* V in W at 800 K: ML-r2SCAN grain-boundary segregation free energy ΔG_seg -0.16 eV
* interface of HgxZn1−xS (x = 0.625) with Hg0.25Zn0.5Mg0.25S on GaAs(001): ML-HSE06 with spin–orbit coupling (remark: this method failed a lab check) valence band offset of the first layer with respect to the second layer 0.38 eV
* rhombohedral Mg15SrB144N16 (R3m): ML-B3LYP estimated energy band gap 2.67 eV
* tetragonal IrOs3 (I4/mmm), (103) surface: ML-RPBE ΔE_H (RPBE) -0.47 eV
* monoclinic Zr5Y3N3O15 (C2/m): ML-r2SCAN effective mass of electrons 4.7 m_e
* rhombohedral Pb2InZnCs13I20 (R-3): ML-r2SCAN+rVV10 shear modulus 5.4 GPa
* amorphous In63B37 oxide: ML-r2SCAN (remark: a learned potential made the glass) static dielectric constant 12.2
* orthorhombic HfTm2S5 (Pnma), Hf vacancy (V_Hf): ML-r2SCAN with HSE06 band edges (remark: further charges may be stable; 4f levels left out) trap level Et − Ev (+/0) 0.61 eV
* In2Ga2SnSe7 (Cmc21), Se on Ga's site, in the growth that favours it most: ML-r2SCAN+rVV10 with HSE06 band edges (remark: further charges may be stable) formation energy for EF in the middle of the band gap 1.46 eV
* trigonal PaNaCsCl6 (P-31c): ML-HSE06 ε∞ 2.47
* non-crystalline Te83As17: an ML model of a learned potential density 5.72 g/cc
* rhombohedral Co4GaPuSbP2 (R3m): ML-r2SCAN ΔHf -0.47 eV/atom